Approximate values from a learned model for materials that may not exist (not first-principles results):

ML-HSE06 with spin–orbit coupling predicts that the In0.4375Ga0.5625As0.5625P0.4375–In0.0625Al0.25Ga0.6875As heterointerface, pseudomorphic on GaAs(001) (remark: this method failed a lab check) has a barrier height for electrons going from In0.4375Ga0.5625As0.5625P0.4375 to In0.0625Al0.25Ga0.6875As of 0.2 eV.